Surrogate-model predictions

Task: estimate the ML-HSE06 result for a chlorine atom occupying a carbon site next to an extra, interstitial nitrogen atom in 4H-SiC (remark: shallow levels aren't counted).
Answer: transition level above valence band (+2/+1) 1.99 eV

Q: What does ML-HSE06 give for Hf on Al's site next to interstitial N in alpha-Al2O3 (space group R-3c)?
A: The energy released by the reaction Hf_Al(+1) + N_i(0) → Hf_Al–N_i(+1) is 0.54 eV.